Surrogate-model predictions

beta-SiC, vanadium in an interstitial position complexed with a substitutional B impurity at the C site by surrogate DFT-HSE06 (remark: shallow levels aren't counted) → transition level above valence band (+2/+1) 1.18 eV
monoclinic HfO2, interstitial Mn atom directly beside a single H interstitial by surrogate HSE06 (remark: shallow levels aren't counted) → ε(0/-1) − E_V 4.32 eV